formula & space group & method & remark & highest zone-center phonon frequency [cm⁻¹] \\
\hline
ZnCoF4 & C2/c & ML-r2SCAN+U & without LO-TO splitting & 506 \\